Q: What does ML-r²SCAN give for Sr2Ga3Ge in Pmm2?
A: The elastic constant C<sub>12</sub> is 16 GPa.

Q: What does ML-r²SCAN give for GaLa<sub>2</sub>Mg<sub>3</sub>Ni<sub>2</sub> in Cm?
A: The elastic constant C<sub>12</sub> is 39 GPa.

Task: estimate the ML-r²SCAN result for C<sub>2</sub>Ga in Pnnm.
Answer: elastic constant C<sub>12</sub> 62 GPa

Task: estimate the ML-r2SCAN+rVV10 result for PdSiTeS2 in C2/m.
Answer: elastic constant C<sub>12</sub> 16 GPa